Estimates, from a fitted model

# ML-estimated Debye temperature θ_D [K]; ML-estimated Young's modulus [GPa]
Re7Br3: 221, 112
CuGe4: 325, 103
Sr3Zn6Sn6Pd: 230, 56
Pt0.7Rh0.3: 300, 234
PbS0.13Se0.87: 167, 67
Sr2TbSbO6: 457, 183
GdMn4Pb8: 168, 62
Sr2Zr2As2OF2: 287, 107